| compound | symmetry | theory | second-order elastic constant C33 [GPa] |
|---|---|---|---|
| LaAg2Al3 | P6/mmm | ML-DFT-r2SCAN | 175 |
| Mg6Ga7 | #166 | ML-DFT-r2SCAN | 86 |
| Ti6ZnCr2SiS16 | #194 | ML-DFT-r2SCAN | 96 |
| Y6TiCo8Pt4W | #164 | ML-DFT-r2SCAN | 196 |
| Ba6Te3SeS2 | #12 | ML-r2SCAN+rVV10 | 58 |
| BeMgGe2As4 | #82 | ML-DFT-r2SCAN | 106 |
| La3Rh2B2N3 | #139 | ML-DFT-r2SCAN | 295 |
| Ti4Ta3Nb4 | #12 | ML-DFT-r2SCAN | 213 |
| NiAuIn2 | #164 | ML-DFT-r2SCAN | 170 |
| ZrMnSn2 | #55 | ML-DFT-r2SCAN | 161 |
| Hf3Ni2Au3 | P-62m | ML-DFT-r2SCAN | 212 |
| BaPd2Ge2 | #139 | ML-DFT-r2SCAN | 65 |
| La4STe2Se | P2/m | ML-r2SCAN+rVV10 | 97 |
| Hf15Tl6Bi2Te7 | #139 | ML-r2SCAN+rVV10 | 81 |
| KAg3S2 | Ibam | ML-DFT-r2SCAN | 45 |
| ZnGa3Ni8Pd16 | #115 | ML-DFT-r2SCAN | 227 |
| Te2B25 | #118 | ML-DFT-r2SCAN | 352 |
| C2H2Cl2F2PbS2 | #19 | ML-r2SCAN+rVV10 | 35 |
| Sr5ScGa8B | Fddd | ML-DFT-r2SCAN | 87 |
| PbGe4O9 | #5 | ML-DFT-r2SCAN | 208 |
| SrAu2ZnSi | #119 | ML-DFT-r2SCAN | 108 |
| Ag3Au4Se | I4/mmm | ML-DFT-r2SCAN | 131 |
| Ba2CaRh | #63 | ML-r2SCAN+rVV10 | 28 |
| FeRu4P | #12 | ML-DFT-r2SCAN | 442 |
| Mg4Ni2Sc3 | #12 | ML-DFT-r2SCAN | 93 |
| Sc2PtAuZn4 | #38 | ML-DFT-r2SCAN | 169 |
| K2Be2SnGeP7 | P-1 | ML-DFT-r2SCAN | 62 |
| TaTi20Mn3Co16 | #139 | ML-DFT-r2SCAN | 292 |
| Sr2BeGa6O12 | #43 | ML-DFT-r2SCAN | 174 |
| CaRuOF4 | Pbcm | ML-DFT-r2SCAN | 158 |
| Al6AsP5 | #5 | ML-r2SCAN+rVV10 | 153 |
| La3Sc2Co2 | C2/m | ML-DFT-r2SCAN | 63 |